Machine-learning estimates, not calculations

We ran ML-predicted HSE06 on the nearest-neighbour pair of a single Fe atom replacing Ga and Y substituting for Ga in wurtzite GaN and found that its binding energy, neutral complex from neutral partners is 0.07 eV.
When a single In atom replacing Si as a nearest neighbour of the Al-on-Si substitution in 4H-SiC is calculated with ML-HSE06 (remark: shallow levels aren't counted), the ε(0/-1) above the valence band maximum is 0.35 eV.